Machine-learned estimates follow: all values approximate what the named method would give, and none is a calculation or measurement. Some random noise has been added.

The surrogate r2SCAN result for the solute segregation energy (energy with the dopant at its preferred interface site less that with it in the semiconductor) of substitutional Sb on the Si site at the plane of contact between Pt2Sn3 (relaxed from COD 1522860) and Si(111) (remark: an idealized interface) is -0.9 eV.
Note that the surrogate r2SCAN energy of segregation (dopant at the optimal interface site minus dopant in the semiconductor) for the vanadium interstitial at an interface site in the ZrSi2/Ge(110) stack (remark: an idealized interface) is -2.8 eV.
We consider one Be atom in place of a host Si atom at the interface of Si(001) with an overlayer of amorphous B0.9Hf0.1O1.55 (remark: an idealized interface; a learned potential made the glass), for which the surrogate r2SCAN segregation energy (energy change on moving the dopant from inside the semiconductor to its most stable interface site) is -1.04 eV.
Result for B at a site normally held by Si at the Zr2Si (relaxed from COD 2310931)/SiGe(001) interface (remark: an idealized interface), surrogate r2SCAN level, dopant segregation energy: -0.69 eV.
The segregation energy (energy change on moving the dopant from inside the semiconductor to its most stable interface site) that surrogate r2SCAN assigns to the Ti_i defect sitting between the NiGe (MnP type) film and the Si(001) surface (remark: an idealized interface) is -1.9 eV.
With the surrogate r2SCAN functional, the segregation energy (minimum dopant energy over interface sites minus its energy within the semiconductor) for interstitial C at the plane of contact between VNi2 and Ge(001) (remark: an idealized interface) works out to -3.5 eV.
For a system consisting of the Ru interstitial at the boundary between Ge(111) and a film of Nb (remark: an idealized interface), the surrogate r2SCAN segregation energy (minimum dopant energy over interface sites minus its energy within the semiconductor) is -3.85 eV.
